| Compound | Symmetry | Theory | Result |
|---|---|---|---|
| La10N2Na8S17 | Cm | ML-DFT (r2SCAN) | clamped-ion dielectric permittivity ε(∞) 5.17 |
| CSi2Y4 | C2/m | ML-DFT (r2SCAN) | estimated band gap 0.00 eV |